Property summary for CdIn0.4Al1.6Te4: ML-estimated band gap, 1.80 eV.

For Lu6Li2Hf6Ga2O25, the room-temperature ML-estimated melting point T_m is 1929 kelvin.

Working with Li0.96Rb0.04F? Remember its ML-estimated elastic constant C44 is 47.9 GPa.

At ambient conditions the ML-estimated formation energy of RbAg3O2 is -0.43 eV/at..